Estimates, from a fitted model

# ML-estimated band gap [electron-volts]; ML-estimated melting temperature [K]
GeB2S4: 2.6 902
Sr0.02Ba0.98MoO4: 4.4 1752
GdBiO3: 3.1 1687
Nb2NaO13Br3: 3.4 761
K3Ta2As0.85P0.15S11: 2.2 958
Rb2Zn3S4: 3.8 1336
K2CuBiS3: 1.2 916
LiIn3S5: 2.4 1249
Na0.5H0.5RhO2: 1.8 1465
K3Bi1.9In0.1Br6Cl3: 2.6 760
Pb3Ag2Ge2Se8: 1.2 881
TlTe2AgF11: 3.8 526
Cu0.78Ag12.22OsO6: 1.0 1115
K2Pr2Zr3O10: 4.8 2310
Se0.75S0.25: 2.0 461
Rb2Si2Hg3S8: 2.9 922